Within ML-r²SCAN, the Hf2Nb9GeRu12 (0 1 0) surface (No. 47) is found to have a work function of 4.4 eV.

The (1 0 0) surface of HfCoB3 (hafnium cobalt boride) (No. 63) was studied in ML-r²SCAN, where its work function equals 4.5 eV.

the Ba2LaTl6Pt2Au (0 0 1) surface (No. 65) was studied in ML-r²SCAN, where its work function equals 3.3 eV.

Within ML-r²SCAN, the (0 1 0) surface of Nd2W3Si4 (neodymium tungsten silicide) (No. 62) is found to have a work function of 3.9 eV.

The (1 1 -2) surface of Zr-Mo-Ga compound ZrMoGa3 (No. 2) was studied in ML-r²SCAN, where its work function equals 4.4 eV.

The (2 1 0) surface of Sr-Bi compound SrBi3 (No. 221) was studied in ML-r2SCAN+rVV10, where its work function equals 3.7 eV.

Within ML-r²SCAN, the (1 1 0) surface of Ca-In compound CaIn4 (No. 139) is found to have a work function of 3.8 eV.

Within ML-r²SCAN, the (1 1 2) surface of Ta-Co-Ga compound Ta2CoGa2 (No. 71) is found to have a work function of 4.6 eV.